ML estimates for possibly hypothetical materials (not calculations)

formula, symmetry, system, method, remark, trap level Et − Ev (0/-) [eV]
Dy3Cu3Bi4, I-43d, Mg_Dy, ML-r²SCAN with HSE06 band edges, further charges may be stable; 4f levels left out, 0.0